Machine-learning estimates, not calculations

At the estimated HSE06 level, one F atom in an interstitial position and substitutional Be on the Si site side by side in alpha-quartz SiO2 (space group P3221) (remark: shallow levels aren't counted) shows a 0/-1 charge-state transition energy above the VBM of 1.62 eV. At the surrogate HSE06 level, a complex of an extra, interstitial Be atom and a K atom at an interstitial site in wurtzite GaN shows a binding energy (positive if they attract) (Be_i(+2) + K_i(+1) → Be_i–K_i(+3)) of -0.72 eV. According to ML-HSE06, Se on the Sb sublattice as a nearest neighbour of a single Mn interstitial in zinc-blende GaSb has a binding energy for Se_Sb(+1) + Mn_i(0) + e⁻ → Se_Sb–Mn_i(0) of 0.35 eV. According to estimated HSE06, Ti on Ga's site next to Ti on Ga's site in β-Ga2O3 has a binding energy (positive if they attract) (Fermi level at the host's own trapped hole's level) of -0.31 eV. At the ML-estimated HSE06 level, B on the Zn sublattice and the S-on-Te substitution side by side in ZnTe (space group F-43m) shows a defect-pair binding energy for B_Zn(-1) + S_Te(0) → B_Zn–S_Te(-1) of 0.22 eV. At the ML-HSE06 level, tin in place of one molybdenum atom beside chlorine at a sulfur site in 2H-MoS2 (space group P63/mmc) shows a binding energy for all-neutral constituents of 1.51 eV. At the ML-HSE06 level, the Sc_C-Ti_Si pair in 4H-SiC (remark: shallow levels aren't counted) shows a thermodynamic charge transition level (+2/+1) from the valence band of 0.51 eV. At the ML-HSE06 level, a complex of germanium in place of one silicon atom and a missing silicon atom in c-Si shows a binding energy (Fermi level at mid-gap) of 0.43 eV. At the ML-estimated HSE06 level, the Ni_Be-F_i complex in wurtzite BeO shows a reaction energy gain for Ni_Be(0) + F_i(-1) → Ni_Be–F_i(-1) of 0.69 eV. At the ML-estimated r2SCAN level, migration of interstitial boron in HfO2 (space group P21/c) (monoclinic, charge -1) shows a migration barrier of 1.76 eV. According to surrogate HSE06, In on Zr's site next to interstitial N in zircon, ZrSiO4 has a binding energy of the 0 complex of 0.71 eV. At the surrogate HSE06 level, a vacancy of N next to interstitial Be in wurtzite AlN (space group P63mc) shows a fixed-charge binding energy (q = +1) of 2.04 eV.